Surrogate-model predictions

A Zr–Mo defect pair (ZrB–MoB) in cubic boron nitride was studied in ML-HSE06 (remark: shallow levels aren't counted), where its trap level Et − Ev (3+/2+) equals 1.27 eV.
Within ML-estimated HSE06, a Cu–vacancy defect pair (Cu_{i}–V_{Si}) in 4H-silicon carbide (remark: shallow levels aren't counted) is found to have a trap level Et − Ev (1+/0) of 0.24 eV.
Within ML-HSE06, an Y–P defect pair (YMo–PMo) in 2H-molybdenum disulfide (remark: shallow levels aren't counted) is found to have a trap level Et − Ev (1−/2−) of 0.64 eV.
A Cu–Sn defect pair (Cu_{i}–Sn_{Ga}) in beta-gallium oxide was studied in estimated HSE06 (remark: shallow levels aren't counted), where its trap level Et − Ev (3+/2+) equals 1.44 eV.
A F–Ga defect pair (F_{i}–Ga_{Y}) in bixbyite yttrium oxide was studied in estimated HSE06 (remark: shallow levels aren't counted), where its trap level Et − Ev (0/1−) equals 1.46 eV.
Within estimated HSE06, C on O's site next to Na on Hf's site in monoclinic HfO2 (P21/c) (remark: shallow levels aren't counted) is found to have a trap level Et − Ev (3−/5−) of 4.23 eV.
A Sc–P defect pair (ScZr–PO) in monoclinic zirconia (P2_1/c) was studied in ML-HSE06 (remark: shallow levels aren't counted), where its trap level Et − Ev (4+/2+) equals 2.42 eV.
Be on Al's site next to interstitial O in alpha-Al2O3 (R-3c) was studied in estimated HSE06 (remark: shallow levels aren't counted), where its trap level Et − Ev (0/1−) equals 2.12 eV.
A S–B defect pair (SGe–BGe) in zinc-blende SiGe (ordered mixed crystal) was studied in estimated HSE06 (remark: shallow levels aren't counted), where its trap level Et − Ev (0/1−) equals 0.98 eV.
Within surrogate HSE06, C on N's site next to interstitial N in wurtzite GaN (P63mc) (remark: shallow levels aren't counted) is found to have a trap level Et − Ev (4+/3+) of 0.33 eV.
Within estimated HSE06, a vacancy–As defect pair (VO–AsO) in cubic scandium oxide (Ia-3) (remark: shallow levels aren't counted) is found to have a trap level Et − Ev (5+/4+) of 1.44 eV.
A Cu–Ga defect pair (Cu_{i}–Ga_{Zr}) in HZO (Pc) (ordered mixed crystal) was studied in estimated HSE06 (remark: shallow levels aren't counted), where its trap level Et − Ev (2+/1+) equals 0.77 eV.
Within estimated HSE06, a vacancy–Cl defect pair (VO–ClO) in romarchite (tin monoxide) (remark: shallow levels aren't counted) is found to have a trap level Et − Ev (3+/1+) of 0.09 eV.
Within surrogate HSE06, a vacancy–Sc defect pair (VZn–ScGa) in IGZO (P2/m) (ordered mixed crystal) (remark: shallow levels aren't counted) is found to have a trap level Et − Ev (1+/0) of 1.13 eV.
A Na–Mg defect pair (NaSi–MgSi) in alpha-quartz silica was studied in surrogate HSE06 (remark: shallow levels aren't counted), where its trap level Et − Ev (0/1−) equals 2.11 eV.
W on La's site next to interstitial H in hexagonal La2O3 (P-3m1) was studied in ML-estimated HSE06 (remark: shallow levels aren't counted), where its trap level Et − Ev (2+/1+) equals 3 eV.